compound, theory, remark, Young's modulus [GPa]
a-(La2O3)0.73(Al2O3)0.27, ML-r²SCAN+rVV10, a learned potential made the glass, 84